Machine-learning estimates

Compound & Symmetry & Functional & Bulk modulus B [GPa] \\
\hline
Mn7Al & R-3m & ML-DFT-r2SCAN & 79 \\
ordered BiSb1.5P1.5 & C2/c & ML-r2SCAN+rVV10 & 39.5 \\
Li2Pb5O8 & R32 & ML-r2SCAN+U & 61 \\
Ba3Pd4Sn2 & Cmmm & ML-DFT-r2SCAN & 48.6 \\
Mn2TiS4 & C2/m & ML-DFT-r2SCAN & 67 \\
BaScS2F & P4/mmm & ML-DFT-r2SCAN & 77 \\
Li2Ag8Sn5Mg5S20 & I-4 & ML-r2SCAN+rVV10 & 55 \\
Mg3Mn4Te6I2 & P3m1 & ML-r2SCAN+rVV10 & 27.8 \\
Y5Sc5In4Ga4PdPt & P4/mmm & ML-DFT-r2SCAN & 77 \\
Ba6O3NF2 & C2/m & ML-DFT-r2SCAN & 60 \\
Y15InFe6NiBi4 & I4/mcm & ML-DFT-r2SCAN & 60 \\
Ba8Sr4CaY2Mg & Pm & ML-DFT-r2SCAN & 11.8 \\
KPt7 & Fm-3m & ML-DFT-r2SCAN & 199 \\
CaCoO3 & C2/c & ML-r2SCAN+U & 138 \\
Cr3MoGe8 & R-3m & ML-DFT-r2SCAN & 107 \\
HfNiSn & F-43m & ML-DFT-r2SCAN & 138 \\